Please note that all values here are machine-learned estimates of the indicated method's results, not actual calculations or measurements. Some random noise has been added.

Property: interfacial segregation energy; system: a substitutional Bi atom at an interface site in the Hf$_{5}$Ge$_{3}$/SiGe(110) stack (remark: an idealized interface); ML-estimated r2SCAN value: -1.36 eV.
For Si on the Ge sublattice located at the Ge(110)/Mo boundary (remark: an idealized interface), ML-estimated r2SCAN gives the interfacial segregation energy as -0.4 eV.
At the ML-estimated r2SCAN level, the dopant segregation energy (best interface site relative to the semiconductor interior, negative if the interface is preferred) for Te occupying one Si site where Gd$_{3}$Si$_{5}$ (AlB2 type with ordered vacancies) meets Si(110) (remark: an idealized interface) is about -2.9 eV.
Note on a substitutional Sn atom at the boundary between Si(111) and a film of CoSi$_{2}$ (remark: an idealized interface): interfacial dopant segregation energy with ML-estimated r2SCAN is 0.0 eV.
The best-site segregation energy that ML-estimated r2SCAN assigns to an interface between ScGa$_{3}$ and Si(110) containing a single Hf interstitial (remark: an idealized interface) is -2.4 eV.
The ML-estimated r2SCAN functional places the segregation energy per atom (most stable interface position minus a position inside the semiconductor) for Mo at an interstitial site at the interface between Pt$_{3}$Si (cementite type) and SiGe(001) (remark: an idealized interface) at about -2.2 eV.
